Machine-learning estimates, not calculations

ML-predicted HSE gives N on O's site next to Sc on Hf's site in monoclinic HfO2 [P21/c] a binding energy ((N_O-Sc_Hf)^{2+} formed from N_O^{3+} + Sc_Hf^{-}, energy cost of separating the pair) of 1.29 eV.
ML-estimated HSE gives Cl on N's site next to interstitial Li in wurtzite GaN [P63mc] a binding energy (E_F at midgap, energy cost of separating the pair) of -0.85 eV.